Estimates for ideal, clean interfaces

ML-predicted r2SCAN+rVV10 gives the CaAg(010)/Rh2P(111) interface a work of interfacial separation of 2.1 J m⁻².

ML-predicted r2SCAN+rVV10 gives Fm-3m Pt(100) on Fm-3m Ni(100) a work of interfacial separation of 4.86 J m⁻².

ML-predicted r2SCAN+rVV10 predicts that the Ga2Te5(100)/CaI2(0001) interface has a work of interfacial separation of 0.17 J m⁻².

ML-predicted r2SCAN+rVV10 predicts that the Ta2N(10-10)/LaCuO3(11-20) interface has a work of interfacial separation of 4.98 J m⁻².

ML-predicted r2SCAN+rVV10 gives the TaNi3(100)/PtCoO2(0001) interface a work of interfacial separation of 6.19 J m⁻².

ML-predicted r2SCAN+rVV10 gives the MnAs(10-11)/Pr(0001) interface a work of interfacial separation of 2.57 J m⁻².

ML-predicted r2SCAN+rVV10 predicts that the Sr2SnS4(100)/Ca2Nb2O7(110) interface has a work of interfacial separation of 0.83 J m⁻².

ML-predicted r2SCAN+rVV10 predicts that the TaB2(0001)/V2AlC(0001) interface has a work of interfacial separation of 5.98 J m⁻².

ML-predicted r2SCAN+rVV10 predicts that the Nb3Au(100)/Ir(100) interface has a work of interfacial separation of 6.24 J m⁻².

ML-predicted r2SCAN+rVV10 gives I4/mmm TiAl3(112) on P6/mmm BaAg5(11-21) a work of interfacial separation of 1.96 J m⁻².

ML-predicted r2SCAN+rVV10 predicts that Co(0001) bonded to Ti-terminated Mn5Si3-structured Ti5Si3(10−11) (remark: this method has passed no lab check, and failed one on pairs that react) has a work of separation (WoS) of 4.05 J m⁻².

ML-predicted r2SCAN+rVV10 gives P6322 Ni3N(10-11) on Fm-3m BaF2(110) (remark: this method failed a lab check: work of separation) a work of interfacial separation of 1.09 J m⁻².

ML-predicted r2SCAN+rVV10 predicts that the KCl(110)/GaBO3(10-11) interface has a work of interfacial separation of 0.44 J m⁻².

ML-predicted r2SCAN+rVV10 gives the MnAl(001)/Pb(100) interface a work of interfacial separation of 1.73 J m⁻².

ML-predicted r2SCAN+rVV10 predicts that the LaS(100)/GaSb(100) interface (remark: this method failed a lab check: work of separation) has a work of interfacial separation of 1.5 J m⁻².

ML-predicted r2SCAN+rVV10 gives Cmc21 ZrGeTe4(010) on F-43m HfPdSn(110) a work of interfacial separation of 1.19 J m⁻².